DyMnB4 (space group Cmce) / ML-r2SCAN / mean linear thermal expansion at 300 K 6.8 ppm/K
Ag5RbTe3 (space group P4_2/mnm, tetragonal), bromine replacing tellurium / ML-HSE06 (remark: further charges may be stable) / transition level above valence band (+1/0) 0.46 eV
GaN channel with an a-HfSrO3 dielectric / ML-r2SCAN with hybrid band edges (remark: a learned potential made the glass; this method failed a lab check) / electron barrier 1.82 eV
(011) Bi2GaBa surface (space group Cmcm, orthorhombic) / ML-r2SCAN / work function 3.60 eV
HfSi2/GaSb(001) interface / ML-r2SCAN / interface energy 0.61 J/m²
(102) Ga4CdZnSi2P8 surface (space group I-42m, tetragonal) / ML-r2SCAN / ionization potential 5.61 eV
scandium(III) oxide (space group C2/m, monoclinic), scandium-on-oxygen antisite defect, in the growth that favours it most / ML-r2SCAN with HSE06 band edges (remark: further charges may be stable) / formation energy with Fermi level in mid gap 0.66 eV
Fm-3m Ag(111) on Fm-3m BaO(100) / ML-r2SCAN+rVV10 with HSE06 band edges (remark: this method failed a lab check) / electron barrier 1.61 eV